At the ML-HSE06 level, Al2Mo4O15 [P21/c] shows a net moment of 0.00 μB per atom.
According to ML-r2SCAN, tetragonal Mn3PdIr12 [P4/mmm, #123] has a largest spin moment within a sphere of 3.4 μB.
According to ML-r2SCAN, rhombohedral Ba3HoRhO6 [R-3c, #167] (T = 300 K) has a lattice thermal diffusivity of 2.5 mm²/s.
At the ML-r2SCAN+rVV10 level, tetragonal KGe4BSe10 [I-4, #82] shows a cohesive energy of 3.6 eV/atom.
At the ML-r2SCAN level, HgGa2S4 [Cccm] shows a vibrational free energy (50 K) of 37 meV/atom.
At the ML-r2SCAN+rVV10 level, I4/mcm SrS2(112) on I41/amd LuPO4(100) shows a shortest distance across of 2.5 Å.
According to ML-r2SCAN, KNaSiO3 [Pna21] (at 300 K) has a median speed (heat carriers) of 2.8 km/s.
At the ML-r2SCAN level, hexagonal Zn4Al2O7 [P63/mmc, #194] shows an electron density of states mass of 0.4 m_e.
According to ML-r2SCAN+rVV10, orthorhombic Sc5NS4 [Immm, #71] has a reflectance (633 nm) of 67 %.
At the ML-HSE06 level, monoclinic C2Li3Na2O5P [P21/c, #14] shows an estimated band gap with spin-orbit coupling of 6.4 eV.
At the ML-r2SCAN level, rhombohedral CaSc3Rh8 [R3m, #160] shows a reflectance (550 nm) of 68 %.
At the ML-r2SCAN+rVV10 level, monoclinic RaSb2F12 [C2, #5] shows a universal anisotropy index of 1.3.